# Output of a DFT surrogate for possibly hypothetical materials (not first-principles results)

amorphous Ga$_{0.61}$Si$_{0.39}$O$_{1.7}$; ML-r2SCAN+rVV10 (remark: a learned potential made the glass); Young's modulus: 79 GPa
amorphous Te$_{0.44}$S$_{0.31}$Ti$_{0.25}$; ML-r2SCAN+rVV10 (remark: a learned potential made the glass); Young's modulus: 29.1 GPa
amorphous Te$_{0.85}$Si$_{0.15}$; ML-r2SCAN+rVV10 (remark: a learned potential made the glass); Young's modulus: 17.5 GPa
amorphous Al$_{0.44}$Ti$_{0.38}$Si$_{0.18}$O$_{1.78}$; ML-r2SCAN+rVV10 (remark: a learned potential made the glass); Young's modulus: 119 GPa
amorphous Mg$_{0.6}$Hf$_{0.4}$O$_{1.4}$; ML-r2SCAN+rVV10 (remark: a learned potential made the glass); Young's modulus: 138 GPa
amorphous W$_{0.84}$Ta$_{0.16}$; ML-DFT (r2SCAN) (remark: a learned potential made the glass; the modulus is about 15% above a fully relaxed glass's); Young's modulus: 217 GPa
amorphous Ga$_{0.41}$N$_{0.21}$H$_{0.19}$Ta$_{0.19}$ (mass density 2.479 g cm⁻³); ML-r2SCAN+rVV10 (remark: a learned potential made the glass); Young's modulus: 152 GPa
amorphous Ga8Te85S7; ML-r2SCAN+rVV10 (remark: a learned potential made the glass); Young's modulus: 20.2 GPa
amorphous Si60B26Fe14 oxynitride with 56% N; ML-r2SCAN+rVV10 (remark: a learned potential made the glass); Young's modulus: 141 GPa
amorphous Fe$_{0.67}$Ni$_{0.28}$W$_{0.05}$; ML-DFT (r2SCAN) (remark: a learned potential made the glass; the modulus is about 15% above a fully relaxed glass's); Young's modulus: 150 GPa
amorphous Ge$_{0.54}$Si$_{0.24}$Se$_{0.22}$; ML-r2SCAN+rVV10 (remark: a learned potential made the glass); Young's modulus: 70 GPa
amorphous Sn$_{0.62}$Zn$_{0.21}$Ga$_{0.17}$O$_{1.7}$; ML-r2SCAN+rVV10 (remark: a learned potential made the glass); Young's modulus: 123 GPa
amorphous In13Ge14Se73; ML-r2SCAN+rVV10 (remark: a learned potential made the glass); Young's modulus: 18.5 GPa
amorphous hafnium yttrium oxynitride (Hf$_{0.76}$Y$_{0.24}$O$_{1.414}$N$_{0.31}$); ML-r2SCAN+rVV10 (remark: a learned potential made the glass); Young's modulus: 143 GPa
amorphous Nb$_{0.96}$La$_{0.04}$O$_{x}$; ML-r2SCAN+rVV10 (remark: a learned potential made the glass); Young's modulus: 64 GPa
amorphous Zr$_{0.74}$Zn$_{0.26}$O$_{1.74}$; ML-r2SCAN+rVV10 (remark: a learned potential made the glass); Young's modulus: 131 GPa
amorphous Al$_{0.6}$Si$_{0.24}$Hf$_{0.16}$O$_{1.7}$; ML-r2SCAN+rVV10 (remark: a learned potential made the glass); Young's modulus: 127 GPa
amorphous Al$_{0.63}$Mg$_{0.31}$Si$_{0.06}$O$_{1.38}$; ML-r2SCAN+rVV10 (remark: a learned potential made the glass); Young's modulus: 135 GPa
amorphous Sb25As16In18Se41; ML-r2SCAN+rVV10 (remark: a learned potential made the glass); Young's modulus: 29.6 GPa
amorphous Nb$_{0.61}$B$_{0.22}$Ge$_{0.17}$O$_{2.19}$; ML-r2SCAN+rVV10 (remark: a learned potential made the glass); Young's modulus: 58 GPa
amorphous Si$_{0.58}$As$_{0.3}$In$_{0.12}$; ML-r2SCAN+rVV10 (remark: a learned potential made the glass); Young's modulus: 71 GPa
amorphous Mo$_{0.47}$N$_{0.21}$Si$_{0.19}$H$_{0.13}$ (mass density 2.615 g cm⁻³); ML-r2SCAN+rVV10 (remark: a learned potential made the glass); Young's modulus: 229 GPa
amorphous Zr$_{0.88}$Co$_{0.06}$Si$_{0.06}$; ML-DFT (r2SCAN) (remark: a learned potential made the glass; the modulus is about 15% above a fully relaxed glass's); Young's modulus: 72 GPa
amorphous Si50Mo44La6 oxide; ML-r2SCAN+rVV10 (remark: a learned potential made the glass); Young's modulus: 46.9 GPa